According to ML-DFT-r2SCAN, Hf/I site exchange in HfI₅ [P6/mmm] (charge: 0) has an energy to exchange two nearby atoms of 3.46 eV. According to ML-DFT-r2SCAN, non-crystalline SiLaTaON (29.8 at.% Si, 5.3 at.% La, 2.6 at.% Ta, 38.6 at.% O and 23.7 at.% N) (remark: a learned potential made the glass) has a formation energy of -2.24 eV/atom.